Compound; Symmetry; Method; Predicted band gap [eV]
Mg₅MnO₆; C2/m, No. 12; ML-HSE06; 4.35
SrScO; P-1; ML-HSE06; 0.00